Compound; Space group; Theory; Estimated bandgap [eV]
AuCs4I3; Cmmm; ML-r2SCAN+rVV10; 3.62